# ML estimates for known or invented materials

Calculations on Tl3VCo2Sn2F14 (P-1, #2) with ML-r²SCAN+U (remark: without LO-TO splitting) yield a highest Γ-point phonon frequency of 512 cm-1.
With ML-r²SCAN, we obtain for ordered K0.5Rb0.5Sr0.5Ca0.5H6N3 (P1, #1) (remark: without LO-TO splitting) a highest Γ-point phonon frequency of 3572 cm-1.
With ML-r²SCAN, we obtain for BaTb2Te4 (Pnma) (remark: without LO-TO splitting) a highest Γ-point phonon frequency of 163 cm-1.
Calculations on HfP2Se6 (Fdd2) with ML-r²SCAN+rVV10 (remark: without LO-TO splitting) yield a highest Γ-point phonon frequency of 502 cm-1.
With ML-r²SCANh, we obtain for Sr9Cd4Bi6Se20S2 (P2, #3) (remark: without LO-TO splitting) a highest Γ-point phonon frequency of 251 cm-1.
Calculations on La4MgMo2O12 (P-1, #2) with ML-r²SCAN+U (remark: without LO-TO splitting) yield a highest Γ-point phonon frequency of 765 cm-1.
Calculations on ordered Sr0.5Ba0.5CO3 (Pmc21, #26) with ML-r²SCAN (remark: without LO-TO splitting) yield a highest Γ-point phonon frequency of 1520 cm-1.
With ML-r²SCANh, we obtain for Mg3FeInN4 (Pc) (remark: without LO-TO splitting) a highest Γ-point phonon frequency of 694 cm-1.
Calculations on Ba4Nb2O9 (P-3c1) with ML-r²SCAN (remark: without LO-TO splitting) yield a highest Γ-point phonon frequency of 747 cm-1.
Calculations on SrEuPdO3 (C2/m, #12) with ML-r²SCAN (remark: without LO-TO splitting) yield a highest Γ-point phonon frequency of 582 cm-1.
With ML-r²SCAN, we obtain for C10H10OS (Pnnm, #58) (remark: without LO-TO splitting) a highest Γ-point phonon frequency of 3247 cm-1.
With ML-r²SCAN+U, we obtain for Ca4CrTiBi2O12 (Cmmm, #65) (remark: without LO-TO splitting) a highest Γ-point phonon frequency of 785 cm-1.
Calculations on Li3FeF6 (Pna21) with ML-r²SCAN (remark: without LO-TO splitting) yield a highest Γ-point phonon frequency of 605 cm-1.
With ML-r²SCAN0, we obtain for ordered Sr0.5Ca0.5O (P4/mmm, #123) (remark: without LO-TO splitting) a highest Γ-point phonon frequency of 371 cm-1.
Calculations on BaTiN2 (P4/nmm, #129) with ML-r²SCAN (remark: without LO-TO splitting) yield a highest Γ-point phonon frequency of 767 cm-1.
With ML-HSEsol, we obtain for gadolinium(III) sulfide (Gd2S3) (Cmc21, #36) (remark: without LO-TO splitting) a highest Γ-point phonon frequency of 334 cm-1.
With ML-r²SCAN, we obtain for Ba3SrRu2O9 (P-3m1, #164) (remark: without LO-TO splitting) a highest Γ-point phonon frequency of 769 cm-1.
With ML-r²SCAN, we obtain for MnCaSi2As4 (I-4) (remark: without LO-TO splitting) a highest Γ-point phonon frequency of 406 cm-1.
Calculations on KNa2Ni2O4 (P21/c) with ML-r²SCAN (remark: without LO-TO splitting) yield a highest Γ-point phonon frequency of 704 cm-1.
With ML-r²SCANh, we obtain for melilite-type Tm2Be2GeO7 (remark: without LO-TO splitting) a highest Γ-point phonon frequency of 991 cm-1.
Calculations on K2CrF5 (P-1, #2) with ML-r²SCAN+U (remark: without LO-TO splitting) yield a highest Γ-point phonon frequency of 594 cm-1.
Calculations on B12H12Br2CdN2O2 (P-1) with ML-r²SCAN+rVV10 (remark: without LO-TO splitting) yield a highest Γ-point phonon frequency of 3197 cm-1.
Calculations on Sn2O3(SO4) (Pmn21, #31) with ML-r²SCAN+rVV10 (remark: without LO-TO splitting) yield a highest Γ-point phonon frequency of 1188 cm-1.
With ML-r²SCAN+rVV10, we obtain for ZnGe8S (Imm2, #44) (remark: without LO-TO splitting) a highest Γ-point phonon frequency of 343 cm-1.